Output of a DFT surrogate for possibly hypothetical materials (not first-principles results)

Task: estimate the ML-r2SCAN+U result for Li3V4P2O10F4 [No. 99].
Answer: E_f -2.7 eV per atom

Task: estimate the ML-HSE06 result for Al on Mg's site in Mg3HgTe4 [P-43m] (remark: further charges may be stable).
Answer: (+/0) thermodynamic transition level above the valence band edge 2.0 eV

Task: estimate the ML-r2SCAN result for amorphous Ni51La49 (remark: a learned potential made the glass).
Answer: volumetric mass density 7.0 g/cc

Q: What does ML-r2SCAN+rVV10 with HSE06 band edges give for a Dy vacancy in DySb3Te6 [No. 166] (in the growth that favours it most) (remark: further charges may be stable)?
A: The defect formation energy E^f for a mid-gap Fermi level is 0.3 eV.

Task: estimate the ML-HSE06 result for Hf2ZrO [No. 167].
Answer: estimated bandgap energy 0.0 eV

Q: What does ML-r2SCAN+rVV10 with HSE06 band edges give for La vacancy in La3Y3HfSi2S15 [P-1] (in the growth that favours it most) (remark: further charges may be stable)?
A: The defect formation energy E^f for a mid-gap Fermi level is 1.7 eV.

Q: What does ML-r2SCAN give for a dilute Mn solute in Pt [Fm-3m]?
A: The heat of solution with respect to the pure elemental solute is -2.2 eV.

Task: estimate the ML-HSE06 + SOC result for the AlP/Al0.8125Ga0.1875As0.3125P0.6875 heterojunction on a (001) GaAs substrate (remark: this method failed a lab check).
Answer: conduction band offset ΔE_c (positive if lower in AlP) 0.2 eV